Surrogate-model predictions

bixbyite scandium sesquioxide, Y–Zn defect pair (Y<sub>Sc</sub>–Zn<sub>Sc</sub>); ML-HSE06 hybrid DFT; binding energy of the complex (neutral pair from neutral constituents, positive if bound): 0.25 eV
gallium(III) antimonide-I, Be–O defect pair (Be<sub>Ga</sub>–O<sub>Sb</sub>); estimated HSE06 hybrid DFT; binding energy of the complex (neutral pair from neutral constituents, positive if bound): 0.87 eV
hexagonal gallium mononitride, Te–Cl defect pair (Te<sub>N</sub>–Cl<sub>i</sub>); ML-HSE06 hybrid DFT; binding energy of the complex (Te<sub>N</sub><sup>+1</sup> + Cl<sub>i</sub><sup>0</sup> -> (Te<sub>N</sub>-Cl<sub>i</sub>)<sup>+1</sup>, positive if bound): 0.22 eV
ceria (ceric oxide) (space group Fm-3m, #225), Sc–vacancy defect pair (Sc<sub>Ce</sub>–Vac<sub>Ce</sub>); ML-HSE06 hybrid DFT; binding energy of the complex (Sc<sub>Ce</sub><sup>-1</sup> + Vac<sub>Ce</sub><sup>-4</sup> -> (Sc<sub>Ce</sub>-Vac<sub>Ce</sub>)<sup>-5</sup>, positive if bound): -0.11 eV
magnesium monoxide (space group Fm-3m, #225), Nb–vacancy defect pair (Nb<sub>Mg</sub>–Vac<sub>O</sub>); estimated HSE06 hybrid DFT; binding energy of the complex (Nb<sub>Mg</sub><sup>+3</sup> + Vac<sub>O</sub><sup>+2</sup> -> (Nb<sub>Mg</sub>-Vac<sub>O</sub>)<sup>+5</sup>, positive if bound): -2.58 eV
indium gallium zinc oxide (space group P2/m, #10), Lu–Nb defect pair (Lu<sub>Ga</sub>–Nb<sub>Ga</sub>), long-range-ordered alloy; ML-HSE06 hybrid DFT; binding energy of the complex (neutral pair from neutral constituents, positive if bound): 0.19 eV
4H-carborundum, F–Ti defect pair (F<sub>Si</sub>–Ti<sub>Si</sub>); surrogate HSE06 hybrid DFT; binding energy of the complex (F<sub>Si</sub><sup>+1</sup> + Ti<sub>Si</sub><sup>0</sup> -> (F<sub>Si</sub>-Ti<sub>Si</sub>)<sup>+1</sup>, positive if bound): 0.7 eV
alpha-aluminum(III) oxide, Fe–N defect pair (Fe<sub>Al</sub>–N<sub>O</sub>); ML-HSE06 hybrid DFT; binding energy of the complex (Fermi level in the middle of the gap, positive if bound): 0.48 eV
hexagonal germanium(IV) oxide, Ca–N defect pair (Ca<sub>Ge</sub>–N<sub>O</sub>); ML-predicted HSE06 hybrid DFT; binding energy of the complex (Ca<sub>Ge</sub><sup>0</sup> + N<sub>O</sub><sup>+2</sup> -> (Ca<sub>Ge</sub>-N<sub>O</sub>)<sup>+2</sup>, positive if bound): 3.62 eV
rhombohedral perovskite lanthanum aluminium oxide, P–Zr defect pair (P<sub>Al</sub>–Zr<sub>Al</sub>); ML-HSE06 hybrid DFT; binding energy of the complex (P<sub>Al</sub><sup>+2</sup> + Zr<sub>Al</sub><sup>+1</sup> -> (P<sub>Al</sub>-Zr<sub>Al</sub>)<sup>+3</sup>, positive if bound): -0.13 eV
hafnium zirconate (space group Pc, #7), As–B defect pair (As<sub>O</sub>–B<sub>Hf</sub>), long-range-ordered alloy; ML-predicted HSE06 hybrid DFT; binding energy of the complex (As<sub>O</sub><sup>+7</sup> + B<sub>Hf</sub><sup>-1</sup> -> (As<sub>O</sub>-B<sub>Hf</sub>)<sup>+6</sup>, positive if bound): 4.66 eV
cubic diindium trioxide, Mo–N defect pair (Mo<sub>In</sub>–N<sub>i</sub>); ML-predicted HSE06 hybrid DFT; binding energy of the complex (Fermi level at the host's own trapped hole's level, positive if bound): -2.38 eV
diamond cubic Si (space group Fd-3m), N on Si's site next to interstitial Na; ML-estimated HSE06 hybrid DFT; binding energy of the complex (Fermi level at the conduction band minimum, positive if bound): 1.16 eV
cubic diamond (carbon), B–H defect pair (B<sub>C</sub>–H<sub>i</sub>); estimated HSE06 hybrid DFT; binding energy of the complex (B<sub>C</sub><sup>-1</sup> + H<sub>i</sub><sup>-1</sup> -> (B<sub>C</sub>-H<sub>i</sub>)<sup>-2</sup>, positive if bound): -1.33 eV
alpha-germanium, Sb–K defect pair (Sb<sub>Ge</sub>–K<sub>i</sub>); ML-HSE06 hybrid DFT; binding energy of the complex (Sb<sub>Ge</sub><sup>+1</sup> + K<sub>i</sub><sup>+1</sup> + 2 e⁻ -> (Sb<sub>Ge</sub>-K<sub>i</sub>)<sup>0</sup>, positive if bound): -0.07 eV
hafnium(IV) silicate (space group I4<sub>1</sub>/amd, #141), Nb–P defect pair (Nb<sub>Hf</sub>–P<sub>Hf</sub>); estimated HSE06 hybrid DFT; binding energy of the complex (Nb<sub>Hf</sub><sup>0</sup> + P<sub>Hf</sub><sup>-1</sup> -> (Nb<sub>Hf</sub>-P<sub>Hf</sub>)<sup>-1</sup>, positive if bound): 0.51 eV